Estimates only: a machine-learned model predicted what each named method would give, and no value below is a calculation or measurement. Some random noise has been added.

Note on a vacancy of O next to C on O's site in rutile TiO2 (P42/mnm): binding energy (positive if they attract) (between neutral defects) with ML-HSE06 is 1.21 eV.
System: Ta on In's site next to interstitial Fe in CuAu-I ordered InGaAs2 (P-4m2, an ordered alloy); functional: ML-HSE06; binding energy (positive if they attract) (between neutral defects): 1.2 eV.
With exchange and correlation described by ML-HSE06, the binding energy (positive if they attract) (between neutral defects) for a defect pair of substitutional N on the O site and substitutional Sb on the O site in rutile tin dioxide is about 1.2 eV.
For a S_O-Au_Si pair in zircon-type ZrSiO4, we find the ML-HSE06 association energy for neutral pair from neutral constituents (> 0 is attractive) to be 2.2 eV.
Result for the antimony–titanium complex (Sb_Te–Ti_i) in cubic TeZn, ML-HSE06 level, complex binding energy (neutral pair from neutral constituents, energy cost of separating the pair): 2.39 eV.
The ML-HSE06 functional places the binding energy for neutral pair from neutral constituents (energy released on pairing) for P at the Ge position next to a Ta interstitial in quartz-type germanium oxide at 0.5 eV.
For the (V_{O}–Fe_{Mg}) defect complex in MgO, the pairing energy (neutral defects, energy cost of separating the pair) expected from ML-HSE06 is about 1.5 eV.
For the Mo–vacancy complex (Mo$_\text{i}$–Vac$_\text{Ti}$) in anatase (TiO$_{2}$), the E$_{b}$ (neutral defects, isolated defects minus complex) at the ML-HSE06 level of theory is 9.1 eV.
For the (Ta_{i} + Va_{B}) complex in cubic BAs, the binding energy of the complex for neutral defects (positive = bound) at the ML-HSE06 level of theory is about 3.8 eV.
[ML-HSE06] The binding energy for neutral defects (energy released on pairing) for an Y–C defect pair (Y_Si–C_O) in alpha-quartz silica is 0.7 eV.
[ML-HSE06] The binding energy E_b (neutral defects, energy cost of separating the pair) for Cr at an interstitial site adjacent to substitutional Li in diamond (C) is 8.23 eV.
Evaluating the pair binding energy (energy released on pairing) for neutral pair from neutral constituents for Nb(Ca)–In(Ca) in cubic CaF2 with ML-HSE06 gives 0.3 eV.
If you need the E_bind (neutral defects, isolated defects minus complex) for B on Ga's site next to N on Sb's site in zinc-blende GaSb (F-43m), ML-HSE06 gives about 0.36 eV.
In the ML-HSE06 description of a Se substitutional on N next to an As substitutional on B (SeN–AsB) in h-boron nitride (P6_3/mmc, No. 194), the binding energy of the complex for neutral pair from neutral constituents (positive means attraction) is 2.26 eV.
Result for a copper–oxygen defect pair (Cu_{i}–O_{i}) in GaSb-I, ML-HSE06 level, binding energy (positive if they attract) (between neutral defects): 0.79 eV.
For the binding energy of the complex (neutral defects, > 0 is attractive) for a carbon–carbon defect pair (C_O–C_O) in rutile SnO2, the ML-HSE06 value is 3.4 eV.
